Estimates, from a fitted model

For each compound: ML-estimated coefficient of thermal conductivity [W/m·K]; ML-estimated atomic volume [Å³ per atom]; ML-estimated shear modulus G [gigapascals]; ML-estimated melting point [K]
NH₄TiOCl₃ 1.48 14.93 9 465
Zn₀.₈₇Be₀.₁₃Se 4.78 21.9 31 1621
Os3NbTe3.66Se0.34 3.36 22.1 43 1606
Sn2Ge 8.1 29.9 28 658
CaTi₂O₅ 3.79 12.05 69 1868
Li₆PbO₅ 3.67 9.62 54 1336
P4/nmm CaFPbBiS₃ 0.95 23.1 26 1198
Tl₀.₇K₀.₃BiS₂ 0.61 27.2 20 984
ZrCoSe 6.9 16.09 70 1802
Bi₁.₄₀₁₆Fe₀.₅₁₈₄O₆.₈₈Ru₂ 2.47 12.25 58 1339
Ba₅Ti₁.₉₂Zr₀.₀₈N₆ 1.67 20.1 32 1585
C2/m P₅S₆ 3.25 23.8 7.7 567
GaGeSe₃ 1.88 24.2 19 979
N3Sb4 5.8 19.11 34 912
Pnna CsBr₂ 0.477 41.6 4.2 607
Rb3Bi2I6Cl3 0.236 40.8 6.9 796
Ga₀.₉Al₀.₁N 32.0 11.42 110 2146
Si₂NiO₅ 6.4 10.58 72 1641
MnI 1.72 29.2 11 1034
Na6Zr3Te3WO21 2.20 12.19 72 1563
RbBS₂O₆ 2.07 15.13 13 699
Pna2₁ Li₀.₅₃Ag₀.₄₇InSe₂ 1.25 26.4 15 1129
Zn₀.₉Cd₀.₁Se 5.2 23.3 27 1601
Hf₃As₄Rh₃ 3.17 16.55 68 1908
C2/m Er₂Yb₂In₂Si₆O₂₁ 4.29 12.44 68 2065
Sr4SmB3O10 1.43 13.83 39 1803
I4/mmm DyIr₂Ge₀.₀₅Si₁.₉₅ 26.1 16.17 100 2402
HoBi₂FO₄ 1.53 15.06 42 1497
Rb₂IrI₆ 0.62 39.0 6.1 786
TlInTe2O6 1.14 16.56 21 1077
KZnBi 2.11 32.1 15 911
Y₂TeP 16.7 25.7 46 2210